According to ML-DFT (r2SCAN), CsSiAsTe in P1̄ (for T = 300 K) has a κL (isotopically pure) of 0.47 W/mK.